# Learned estimates of DFT results for possibly hypothetical materials

With ML-r²SCAN, we obtain for crystalline Mo3Ta on amorphous HfO2 with 7 O/nm² between them (remark: a learned potential made the glass; this method failed a lab check) an effective work function (EWF) of 4.3 eV.

With ML-r²SCAN, we obtain for UFeRh2(001) (P4/mmm) a work function Φ of 4.1 eV.

With ML-r²SCAN, we obtain for Y2CoGe8 (P4/mmm) a bulk resistivity at room temperature of 42 uOhm cm.

Calculations on an YAu/α-Ga2O3 (11-20) Schottky contact with ML-r²SCAN yield an interface energy per unit area of -5.0 J/m².

Calculations on dilute-limit Sn incorporation in As (R-3m) with ML-r²SCAN+rVV10 yield an impurity solution energy relative to its pure element of 0.3 eV.

With ML-r²SCAN, we obtain for a single Ga ↔ Cu site swap in La5Cu2Ga5 (C2/m) (charge: 0) a total energy change on exchanging the positions of two nearby atoms of 0.1 eV.

With ML-RPBE, we obtain for TaSr8TiN12(10-4) (P-1) a RPBE adsorption energy of H of -1.3 eV.

Calculations on ZnB2O4 (I-42d) with ML-r²SCAN yield a bulk elastic modulus of 217 GPa.

Calculations on C12H30N4O4 (P-1) with ML-r²SCAN yield an ε(0) of 4.0.

With ML-r²SCAN, we obtain for a neutral vacancy on the Te sublattice in Ti6CTe2 (C2/m) (Te-rich regime) an E_form of 3.6 eV.

With ML-HSE06, we obtain for LaO(O2) (C2/m) a predicted E_gap of 2.1 eV.

Calculations on a-SiO2–Sc2O3–Y2O3 (93.6 mol% SiO2, 4.3 mol% Sc2O3, 2.1 mol% Y2O3) with ML-r²SCAN (remark: a learned potential made the glass) yield a formation energy per atom of -3.0 eV per atom.

With ML-r²SCAN+rVV10, we obtain for two-layer Nb3SiS6 (remark: this method failed a lab check) a work of adhesion (Wad) of 0.36 J/m².

With ML-r²SCAN, we obtain for MgHf4Co5 (P4/mmm) a predicted E_gap of 0.0 eV.

With ML-r²SCAN+rVV10 with HSE06 band edges, we obtain for Pt3Sn (111) on bixbyite-type Y2O3 (110) a ΦBn of 2.9 eV.

Calculations on TiAl (101) on SiO2 (100) (rutile type) with ML-r²SCAN+rVV10 with HSE06 band edges yield a ΦBn of 2.7 eV.

Calculations on CuAu-ordered CuAlS2(201) (from the bulk band edges) with ML-r²SCAN yield a VBM depth below vacuum of 5.4 eV.

With ML-r²SCAN, we obtain for Mn6W2B (Fm-3m) a predicted E_gap of 0.0 eV.

Calculations on YTi2V5FeCo3 (C2/c) with ML-r²SCAN yield a free-carrier plasma frequency of 2.2 eV.

With ML-HSE06, we obtain for Sc4O5 (I4/m) a predicted E_gap of 0.0 eV.

Calculations on La6Ag2Au(11-20) (P-3m1) with ML-RPBE yield a RPBE adsorption energy of H of -0.7 eV.

Calculations on the a-Si0.6Zr0.4O2/Ge insulator-semiconductor interface with ML-r²SCAN with hybrid band edges (remark: a learned potential made the glass; this method failed a lab check) yield a conduction band offset (Si0.6Zr0.4O2 relative to Ge) of 3.4 eV.

Calculations on amorphous Sn0.6Ta0.4O2.2 on InGaAs2 with ML-r²SCAN with hybrid band edges (remark: a learned potential made the glass; this method failed a lab check) yield a conduction band offset (Sn0.6Ta0.4O2.2 relative to InGaAs2) of 0.9 eV.

Calculations on Fddd TiSi2(111) on F-43m AlP(110) with ML-r²SCAN+rVV10 (remark: this method failed a lab check) yield an ideal work of separation (W_sep) of 1.1 J/m².

With ML-HSE06, we obtain for MoO3 (P6/mmm) a high-frequency dielectric constant of 8.

Calculations on Dy4Y4ScGaN10 (C2/m) with ML-r²SCAN yield a formation energy per atom of -1.8 eV per atom.

Calculations on Cu2SnPS4F (P2_1) with ML-r²SCAN+rVV10 yield an effective mass (holes) of 1.2 m_0.

Calculations on B2HfO5 (Cmcm) with ML-r²SCAN, quasi-harmonic to first order yield a r2SCAN-calculated average linear thermal expansivity at room temperature of 3 10⁻⁶/K.

Calculations on ZrTi5N4 (C2/m) with ML-r²SCAN, quasi-harmonic to first order yield a r2SCAN-calculated average linear thermal expansivity at room temperature of 6 10⁻⁶/K.

Calculations on the interface of InP with In0.1875Ga0.8125As0.3125P0.6875, pseudomorphic on GaAs(001) with ML-HSE06 with spin–orbit coupling (remark: this method failed a lab check) yield a valence band offset (InP relative to In0.1875Ga0.8125As0.3125P0.6875) of 0.0 eV.

Calculations on Cs2PbCd2Te4 (I222) with ML-HSE06 yield a predicted E_gap of 2.2 eV.

With ML-HSE06, we obtain for Na2LiRhH6(10-11) (P-3m1) (from the bulk band edges) a VBM depth below vacuum of 5.8 eV.